ML-DFT (r2SCAN) gives the KCaVO4 (023) surface (space group Cmcm, #63) a surface energy γ of 0.59 J m⁻².

ML-DFT (r2SCAN) gives Li2InReO6 (space group Pca21) a static εr of 20.1.